Rough figures, taken from calculations and perturbed at random.

The approximate HSE06 Eb for (Al_Zn-v_Te) (q = -1) from Al_Zn (q = +1) + v_Te (q = 0) + 2 e⁻ (positive = bound) for Al on Zn's site next to a vacancy of Te in ZnTe (F-43m) (remark: the host may rearrange around Al_Zn–v_Te(-1); Al_Zn–v_Te can rearrange into a lower defect; v_Te can rearrange into a lower defect) is 1.94 eV.
The value we adopt for the approximate HSE06 Eb for n-type limit, EF = Ec (positive = bound) of the tin-germanium pair (Sn_Si–Ge_Si) in α-quartz silica (P3221) (remark: the host may rearrange around Ge_Si–Sn_Si(-2); a lower state of Ge_Si–Sn_Si(-2) may be missing) is about 0.87 eV.
Next is the strontium-carbon pair (Sr_Hf–C_O) in monoclinic hafnia (remark: C_O–Sr_Hf(+4) may not be converged; the host may rearrange around C_O(+6); C_O(+6) may not be converged), where approximate PBE0 puts the Eb for (C_O-Sr_Hf) (q = +4) from C_O (q = +6) + Sr_Hf (q = -2) (positive = bound) at 3.34 eV.
The approximate r2SCAN functional places the Eb for (Sr_Hf-Ta_Hf) (q = +2) from Sr_Hf (q = +1) + Ta_Hf (q = +1) (positive = bound) for the tantalum-strontium pair (Ta_Hf–Sr_Hf) in HfO2 (hafnia) (Pca21) (remark: the host may rearrange around Sr_Hf–Ta_Hf(+2); the host may rearrange around Sr_Hf(+1)) at about -0.21 eV.
Going by approximate r2SCAN, the Eb for (Al_Si-La_Zr) (q = -2) from Al_Si (q = -1) + La_Zr (q = -1) (positive = bound) for the lanthanum-aluminum pair (La_Zr–Al_Si) in zircon (ZrSiO4) should be -0.44 eV.
Density functional theory with approximate HSE06 puts the Eb for n-type limit, EF = Ec (positive = bound) for As on Te's site next to a vacancy of Te in zinc-blende CdTe (F-43m) (remark: the host may rearrange around As_Te–v_Te(-1)) at -0.17 eV.
Applied to the vacancy-fluorine pair (v_La–F_O) in rhombohedral LAO (R-3c), approximate HSE06 gives the Eb for p-type limit, EF = Ev (positive = bound) as -0.49 eV.
Next is the germanium-carbon pair (Ge_Si–C_Si) in β-silicon nitride, where approximate r2SCAN puts the Eb for (C_Si-Ge_Si) (q = -2) from C_Si (q = -2) + Ge_Si (q = 0) (positive = bound) at about 0.66 eV.
Going by approximate PBE0, the Eb for (Ca_Al-Zr_Al) (q = 0) from Ca_Al (q = -1) + Zr_Al (q = +1) (positive = bound) for the zirconium-calcium pair (Zr_Al–Ca_Al) in wurtzite aluminum nitride should be about 0.51 eV.
The short answer is that the approximate PBE0 Eb for (N_O-N_O) (q = +2) from N_O (q = 0) + N_O (q = +2) (positive = bound) for N on O's site next to N on O's site in monoclinic HfO2 (P21/c) is about 3.5 eV.
Entry for the vacancy-tin pair (v_Ga–Sn_Ga) in β-gallium(III) oxide (remark: Sn_Ga–v_Ga can rearrange into a lower defect; the host may rearrange around v_Ga(-2); v_Ga can rearrange into a lower defect): approximate HSE06 Eb for EF = Ev + Eg/2 (positive = bound) = about 1.2 eV.
The value we adopt for the approximate r2SCAN Eb for (Al_C-H_i) (q = -1) from Al_C (q = -1) + H_i (q = 0) (positive = bound) of the hydrogen-aluminum pair (H_i–Al_C) in diamond (carbon) is -0.70 eV.
With exchange and correlation described by approximate PBE0, the Eb for (As_Si-F_i) (q = +1) from As_Si (q = +1) + F_i (q = 0) (positive = bound) for the fluorine-arsenic pair (F_i–As_Si) in alpha-quartz silica (P3221) (remark: F_i can rearrange into a lower defect) is about -0.5 eV.
At the approximate r2SCAN level, the Eb for (Y_Al-N_i) (q = +1) from Y_Al (q = 0) + N_i (q = +1) (positive = bound) for the nitrogen-yttrium pair (N_i–Y_Al) in wurtzite aluminum nitride is 0.20 eV.
With approximate PBE0, the Eb for (C_O-H_i) (q = -1) from C_O (q = -2) + H_i (q = +1) (positive = bound) for C on O's site next to interstitial H in beta-Ga2O3 (C2/m) is about 2.63 eV.
Question: For the nitrogen–vacancy pair (v_Si–N_Si) in diamond cubic silicon, what is the Eb for (N_Si-v_Si) (q = +1) from N_Si (q = +1) + v_Si (q = 0) (positive = bound) in approximate r2SCAN? Answer: 2.2 eV.
Based on approximate HSE06, the Eb for (Al_Hf-La_Hf) (q = +1) from Al_Hf (q = +1) + La_Hf (q = 0) (positive = bound) for the lanthanum-aluminum pair (La_Hf–Al_Hf) in monoclinic hafnia (remark: the host may rearrange around Al_Hf–La_Hf(+1); a lower state of Al_Hf–La_Hf(+1) may be missing; the host may rearrange around Al_Hf(+1)) is estimated at about 1.85 eV.
What does approximate HSE06 give for the Eb for (La_Hf-Zr_Hf) (q = +1) from La_Hf (q = +1) + Zr_Hf (q = 0) (positive = bound) of the zirconium-lanthanum pair (Zr_Hf–La_Hf) in monoclinic hafnia (remark: the host may rearrange around La_Hf(+1))? about 0.2 eV.
